A fitted model's guesses.

Q: What does ML-r²SCAN give for ScCu6O8I (space group Fm-3m)?
A: The reflectance R(λ_dip) is 22.9 %.

Q: What does ML-r²SCAN give for Ca3Mg3Sc2 (space group R3m, No. 160)?
A: The reflectance R(λ_dip) is 48.1 %.

Q: What does ML-r²SCAN give for ReCo3Al4 (space group R-3m)?
A: The reflectance R(λ_dip) is 39.5 %.

Task: estimate the ML-r²SCAN result for Zn5Co17Ru7Rh35 (space group Pmmn).
Answer: reflectance R(λ_dip) 67.2 %